Estimated by a model fitted to DFT

[surrogate r²SCAN+rVV10] monoclinic TaTe₂(201̄)/orthorhombic Ni₃B(010) junction: interfacial work of separation = 1.94 J m-2
[surrogate r²SCAN+rVV10] hexagonal YCu₅(101̄0)/cubic Pb(100) junction: interfacial work of separation = 1.7 J m-2
[surrogate r²SCAN+rVV10] P-62m Pt2Ge(10-10) on P4/mmm MnPt(110): interfacial work of separation = 3.41 J m-2
[surrogate r²SCAN+rVV10] cubic Fe₄N(100)/monoclinic Ni₃Sn₄(001) junction: interfacial work of separation = 3.41 J m-2